Estimates from a network trained on simulations for possibly hypothetical materials (not first-principles results):

| Formula | Space group | Case | Functional | Remark | Result |
|---|---|---|---|---|---|
| AlN(11−20) (wurtzite type) with a Sr(001) overlayer | - | - | ML-r²SCAN+rVV10 with HSE06 band edges | - | electron barrier 2.27 eV |
| junction between MgSSe (Se fraction 0.625) and CdS grown on InP(001) | - | - | ML-HSE06+SOC | this method failed a lab check | hole barrier from the first layer into the second -0.31 eV |
| KCl(100)/NbRuSb(110) | - | - | ML-r²SCAN+rVV10 | this method failed a lab check | work of separation 0.52 J/m² |
| tetragonal InS3 | P4/nmm, tetragonal | (114)-oriented surface | ML-r²SCAN+rVV10 | - | work function 5.23 eV |
| amorphous Sb61Te39 (at.%) | - | - | ML-r²SCAN | a learned potential made the glass | static dielectric constant 41.8 |
| triclinic LiHgZn2AlSe5 | P1, triclinic | O incorporated on the Se sublattice (OSe) | an ML model of the study of a defect (r²SCAN+rVV10, against HSE06's band edges, with one trapped carrier's self-interaction removed) | further charges may be stable | defect's formation energy in mid-gap, under the growth that favours it 2.00 eV |
| triclinic Ho2Fe(SO4)2(PoO3)2 | P-1, triclinic | (010)-oriented surface, from the bulk band edges | ML-HSE | 4f levels left out | ionization energy 6.02 eV |
| B-terminated ZrB2(0001) (aluminium diboride type) with a Mg(0001) overlayer | - | - | ML-r²SCAN+rVV10 | this method failed a lab check | work of separation 3.85 J/m² |
| orthorhombic Sr2Bi9Zn3 | C222, orthorhombic | - | ML-r²SCAN | - | formation energy -0.23 eV/atom |
| In0.75Ga0.25As/InP on In0.8125Al0.1875As(001) | - | - | ML-HSE06+SOC | this method failed a lab check | hole barrier from the first layer into the second 0.34 eV |
| hexagonal ScNi6Ge6 | P6/mmm, hexagonal | (0001)-oriented surface | ML-RPBE | - | adsorption energy of H by RPBE -0.26 eV |
| orthorhombic In4Cu4TeS9 | Cmcm, orthorhombic | - | ML-HSE | without LO-TO splitting | highest zone-center phonon frequency 349 cm-1 |
| orthorhombic silica | Pnma, orthorhombic | (101)-oriented surface, from the bulk band edges | ML-HSE | - | ionization energy 10.67 eV |
| Hf | P63/mmc | dilute Mn solute | ML-r²SCAN | - | heat of solution from its element 0.42 eV |
| orthorhombic MgSc2O4 | Imma, orthorhombic | 300 K | ML-r²SCAN | - | isotopically pure lattice thermal conductivity 21.4 W/(m K) |
| Rb2Au2TiTe4 | I222 | - | ML-G0W0 with spin-orbit coupling | - | estimated band gap 1.54 eV |
| tetragonal barium orthotitanate | I4/mmm, tetragonal | (107)-oriented surface, from the bulk band edges | ML-r²SCAN+U | - | ionization energy 4.68 eV |
| AuSn(10-11)/RhSi(100) | - | - | ML-r²SCAN+rVV10 | this method failed a lab check | work of separation 1.97 J/m² |
| ZnSe(110) grown on CaGeN2(110), coincidence cell 2 | - | - | ML-r²SCAN+rVV10 with HSE06 band edges | - | valence offset (film less substrate) 0.44 eV |
| KLi2YSi6O15 | R3 | N on O's site | ML-r²SCAN with HSE06 band edges | further charges may be stable | transition level above valence band (0/-1) 2.90 eV |
| amorphous Mg63Al28La6Si3 oxide | - | - | ML-HSE | a learned potential made the glass | estimated gap with tail states 4.73 eV |
| hexagonal Lu3SiOsRh2 | P63/mmc, hexagonal | - | ML-r²SCAN, from the Fermi surface | - | mean plasma frequency 3.23 eV |
| rhombohedral LiBe6Al4SbO15 | R3m, rhombohedral | - | ML-r²SCAN | - | formation energy -2.87 eV/atom |
| ScRh3(100) on CaTe(100) | - | - | ML-r²SCAN+rVV10 with HSE06 band edges | this method failed a lab check | electron barrier 0.56 eV |